Calculated results with some random noise added

Formula, Space group, Case, Functional, Remark, Result
HfZrO4, Pc, "nearest-neighbour pair of a single W atom replacing Hf and Si at a site normally held by Hf, an ordered alloy", approximate HSE06, -, energy of the +1/0 transition above the valence band top 4.1 eV
alpha-quartz SiO2, P3221, interstitial O, approximate HSE06, -, charge transition level (+1/0) below the conduction band minimum 6.47 eV
bulk hexagonal BN, -, Si on the B sublattice directly beside substitutional Be on the B site, approximate HSE06, -, binding energy for E_F pinned at the valence band's top 0.68 eV
LiTaO3, R3c, "Ga migration by the interstitial mechanism, rhombohedral, charge +3", approximate HSE06, -, energy barrier for diffusion (excluding formation) (within the (0 0 1) plane) 2.52 eV
HfO2, P21/c, "interstitial N atom carrying total charge -3, monoclinic", approximate r2SCAN, The r2SCAN search in 96 sites also met a path whose top is at only about 1.3 eV, migration barrier (within the (1 0 0) plane) 3.06 eV
4H-SiC, -, "complex of phosphorus on the silicon site and an extra, interstitial hydrogen atom", approximate HSE06, -, defect-pair binding energy for P_Si(+1) + H_i(+1) → P_Si–H_i(+2) -0.48 eV
Si2N2O, Cmc21, Al replacing a Si atom, approximate HSE06, -, CBM-referenced depth of ε(+1/0) 6.21 eV
germanium, -, C_Ge-S_Ge complex, approximate HSE06, -, binding energy (attraction positive) for C_Ge(0) + S_Ge(0) → C_Ge–S_Ge(0) 0.71 eV
α-Al2O3, R-3c, Y at an Al site beside Ca at an Al site, approximate HSE06, -, 0/-1 thermodynamic level (from VBM) 1.03 eV
wurtzite GaN, P63mc, substitutional Sn on the Ga site paired with a single Fe atom replacing Ga at nearest-neighbour distance, approximate HSE06, -, binding energy (positive if they attract) (Fe_Ga(0) + Sn_Ga(+1) → Fe_Ga–Sn_Ga(+1)) 0.1 eV
bixbyite Y2O3, -, Ge_Y substitution next to a hydrogen atom at an interstitial site, approximate HSE06, some electrons of Ge_Y–H_i(-4) may be the host's own, charge transition level (-2/-4) below the conduction band minimum 0.38 eV
rhombohedral perovskite LaAlO3, -, Hf on Al's site next to a vacancy of O, approximate HSE06, -, binding energy (positive if they attract) (Hf_Al(+1) + v_O(0) → Hf_Al–v_O(+1)) 0.23 eV